# Neural-network predictions

## Hf2Mg3Zn9As2O13 (Cmcm), evaluated at temperature T = 300 K
ML-r²SCAN+rVV10 results
specific-heat-weighted anharmonic phonon linewidth in percent of frequency: 2.44

## La3Al2TiO9 (C2/m)
ML-r²SCAN+U shifted to the HSE06 gap results
birefringence at 589 nm: 0.114

## Mn2Zn7Ag7 (Fm-3m)
ML-r2SCAN results
imaginary part of the dielectric constant due to interband transitions at 0.75 eV: 63

## Sc4Ir3Rh16 (R3m)
ML-r2SCAN results
predicted band-gap energy (incl. SOC): 0.00 eV

## TiCo6Ge6 (P6/mmm)
ML-r2SCAN results
CIELAB lightness L*: 72.9

## Sc3WN5 (P1)
ML-r²SCAN shifted to the HSE06 gap results
ideal solar cell efficiency η (thickness L = 0.5 μm, direct absorption): 14.9 %

## Cs2Lu2Mg3Hg3S10 (C2/c)
ML-r²SCAN+rVV10 results
energy separation to the next conduction band: 0.42 eV

## antimony sulfide (Sb2S3) (Pnma)
ML-r²SCAN+rVV10 results
predicted change in the smallest direct energy gap per unit volumetric strain: 1.29 eV

## Al0.75In0.25P/aluminum antimonide heterojunction, pseudomorphic on GaAs0.875P0.125(110)
ML-HSE06+SOC results
predicted energy gap of In0.25Al0.75P: 2.21 eV

## Na9Y4VMo5O28 (R3m)
ML-r²SCAN+U results
average volume per atom: 15.0 A^3/atom

## MgSc5Si3Ni2Ag (P-62m)
ML-r2SCAN results
T_vis of a 10 nm film: 25.1 %

## Sm2CrO6 (C2/c)
ML-HSE06 results
remark: 4f levels left out
predicted smallest valence-to-conduction band separation at the same k-point: 3.16 eV

## IrSn/3C-SiC(001) interface
ML-r²SCAN with HSE06 band edges results
remark: this method failed a lab check
Schottky barrier Φp: 1.47 eV

## Sc4MnAg4Ru (P3m1)
ML-r2SCAN results
lowest principal unscreened plasma frequency: 2.49 eV

## CaPd2Sn (R3)
ML-r2SCAN results
reflectivity at 550 nm: 51.9 %

## Ca2Pt4Sn3P (P-4m2)
ML-r2SCAN results
imaginary part of the dielectric constant due to interband transitions at 2 eV: 11.8

## I4/mcm Ir3Si(001) on P-3m1 Pr2O2S(0001), fit 4
ML-r²SCAN+rVV10 results
interfacial dipole energy: 1.68 eV

## Sr3In2O6 (I4/mmm), evaluated at temperature T = 300 K
ML-r2SCAN results
wave-like tunneling share of κL in percent: 21.9

## Bi2CoO5 (I4/mmm)
ML-r²SCAN+U+rVV10 results
ferromagnetic stabilization energy relative to the lowest competing magnetic order: -17 meV per magnetic atom

## Cs3LiF4 (C2/m)
ML-r2SCAN results
average volume per atom: 22.1 A^3/atom

## Li2GdSiN3 (Pnma)
ML-r2SCAN results
cohesive energy Ec: 4.99 eV atom⁻¹

## Sr3CaZrO6 (R-3c)
ML-r2SCAN results
constant-volume specific heat capacity at 298 K: 0.471 kJ/(kg K)

## Sr2GeAs2 (P21/c)
ML-r²SCAN+rVV10 results
minimum lattice thermal conductivity κ_min: 0.557 W/mK

## Hf3TiCu8 (R3m)
ML-r2SCAN results
absorption cross section per unit volume of a small sphere in water from 700 to 1350 nm: 4.07 μm²/μm³